Estimates for ideal, clean interfaces

Pn-3m Cu2O(110) on I41/amd ScVO4(100) / ML-predicted r2SCAN+rVV10 / work of separation 0.99 J/m^2
cubic Li(100) on top of TiO$_2$(110) [P4$_2$/mnm] / ML-predicted r2SCAN+rVV10 (remark: this method failed a lab check: work of separation) / work of separation 2.16 J/m^2
tetragonal CoSn$_2$(100) on top of orthorhombic Ga(111) / ML-predicted r2SCAN+rVV10 / work of separation 1.52 J/m^2
cubic CeO$_2$(111) on top of orthorhombic BaAu$_2$P$_4$(001) / ML-predicted r2SCAN+rVV10 / work of separation 0.97 J/m^2
orthorhombic NbB(010) on top of orthorhombic Cu$_3$Al(001) / ML-predicted r2SCAN+rVV10 / work of separation 3.79 J/m^2
orthorhombic RuP$_2$(001) on top of rhombohedral Fe$_2$O$_3$(0001) / ML-predicted r2SCAN+rVV10 / work of separation 1.72 J/m^2
orthorhombic ZrPtGe(101) on top of orthorhombic AlInN$_2$(010) [wurtzite (10-10)] / ML-predicted r2SCAN+rVV10 (remark: this method failed a lab check: work of separation) / work of separation 2.34 J/m^2
cubic SrMg(110) on top of hexagonal MgB$_2$(10-10) / ML-predicted r2SCAN+rVV10 / work of separation 2.84 J/m^2